Estimates, from a fitted model

Each compound, then its ML-estimated average atomic volume [Å³ per atom]
Sr6BS2Cl2F5: 20
Ba1 Hf1 O6 Sc2: 13.0
As6 Ba5 Ga2: 31
CsCo2P3O10: 13.8
Nd4CuW5Br3O15: 15.6
Au1 Br1 H8 N2 Ti7: 10.1
As3 O9 Si1 (Cc): 12.4
Ba2 Ca1 S6 W1: 25
Si3.6H16C14.4S2O4: 11.9
Hg1 Pt1 Sm1: 22
C5 Cd1 Cl3 Na6 O2 P3: 20
Ag1 Cl6 Cs2 Dy1: 31
As2 Ni2 S7: 19.1
Ag4 Ge2 Nd1: 19.1
S3N2F: 17.5
CdC4O6N3.2K0.8H4: 11.4
B5 Ce1 Cl1 O11: 12.8
Ni3 P2 Se8 (Pbam): 22
CsGaS2O8 (C2/m): 14.9
Pb2.7Ba0.3F8: 15.2
Ag2Hg2O4Sr: 17.2
Bi1 Cl4 Fe1 Se1: 27
Ag2 H9 Hf2 N2 S3 Sb1: 13.9
CoH4C6Br2N2: 14.4
Nb1 O9 Rb1 Se2: 16.0
Ce1 Ge2 Mn1: 19.8
H3 Pd1 Zr1: 8.8
Ce0.05Dy0.95PdAl2: 18.8
AgIn1.96Bi0.04S3I: 27
Os2 Pd1 S6: 17.0
Ba1 Mn1 Nb2 O11 Sr3: 13.2
Br6 K2 S1: 31